Estimates, from a fitted model

Columns: ML-estimated highest zone-center phonon frequency [cm⁻¹]; ML-estimated thermal conductivity [W/mK]; ML-estimated melting point T_m [K]; ML-estimated enthalpy of formation [eV/atom]
Pr0.09Sb1.91Se3, 220, 0.76, 910, -0.33
Sr2HfSe4, 240, 0.9, 1716, -1.94
Cs2Ir2Pt, 290, 5.9, 1147, -0.02
CsCaCS3F, 1200, 1.0, 988, -1.62
InP0.98Sb0.02, 320, 28, 1268, -0.34
Sr2Fe0.64Ni0.36TeO6, 760, 2.8, 1753, -2.30
KCaV3O9, 990, 2.0, 1248, -2.59
Ru2BaP2, 410, 19, 1814, -0.98
Sr2Ti2FeO7 (P-421m), 790, 1.8, 1755, -3.09
Ag0.1Cs0.9F, 240, 0.46, 820, -2.66
Eu4Cl6S, 250, 1.2, 1212, -2.73
Fe2MnKN6O6, 1500, 2.5, 811, -0.76
AlGeO, 620, 13, 1394, -1.65
BiGdNaCs2Cl9, 280, 0.41, 878, -2.04
Tm2Se3O12, 990, 2.7, 1061, -1.78
ReK2F9, 710, 1.0, 510, -2.54
BiTeO, 380, 3.1, 1014, -0.76
Eu4I6Ir0.25O0.75, 210, 0.66, 1056, -2.04
V6Ba13P2O25, 850, 1.6, 1757, -2.95
NaFeH2CO5, 2700, 3.1, 827, -1.54
CuNb2Ba3O9 (P-3m1), 800, 2.1, 2064, -2.94
Gd(NbO3)3, 900, 1.8, 1819, -3.10
In5PrBrS11, 380, 0.8, 1220, -0.92
CrBa2O5, 940, 1.7, 1571, -2.68